Estimates for ideal, clean interfaces

formula & method & work of separation W$_{sep}$ [J m-2] \\
\hline
tetragonal FeGa$_3$ (101) on tetragonal CdZnTe$_2$ (100) [zincblende (110)] & ML-estimated r²SCAN+rVV10 & 1.22 \\
tetragonal Zr$_3$GeO$_8$ (001) on tetragonal PtS (101) & ML-estimated r²SCAN+rVV10 & 1.03 \\